Surrogate-model predictions

R-3m PdCoO2(01-15) on Fm-3m MgS(100) by ML-predicted r2SCAN+rVV10 (remark: this method failed a lab check: work of separation) -> work of separation W$_{sep}$ 1.6 J m-2
tetragonal CuInSe$_{2}$ (110) with a hexagonal Ti$_{3}$Se$_{4}$ (10$\bar{1}$0) overlayer by ML-predicted r2SCAN+rVV10 (remark: this method failed a lab check: work of separation) -> work of separation W$_{sep}$ 1 J m-2
cubic CdSe (110) with a tetragonal AgInSe$_{2}$ (101) overlayer by ML-predicted r2SCAN+rVV10 -> work of separation W$_{sep}$ 0.4 J m-2
L10 MnPt (101) with an orthorhombic VB (001) overlayer by ML-predicted r2SCAN+rVV10 -> work of separation W$_{sep}$ 4.2 J m-2
P21/m Ta2Se3(10-1) on P2/c ScNbO4(010) by ML-predicted r2SCAN+rVV10 (remark: this method failed a lab check: work of separation) -> work of separation W$_{sep}$ 0.3 J m-2
Hf(0001) on Al-ended Ti3AlC2(0001) (312 MAX structure) by ML-predicted r2SCAN+rVV10 (remark: this method has passed no lab check, and failed one on pairs that react) -> work of separation W$_{sep}$ 3.6 J m-2
palmierite-type Ba$_{3}$V$_{2}$O$_{8}$ (0001) with a cubic Rb$_{2}$Se (111) overlayer by ML-predicted r2SCAN+rVV10 -> work of separation W$_{sep}$ 0.8 J m-2
tetragonal W$_{5}$Si$_{3}$ (110) with a cubic MgAu (100) overlayer by ML-predicted r2SCAN+rVV10 -> work of separation W$_{sep}$ 3.1 J m-2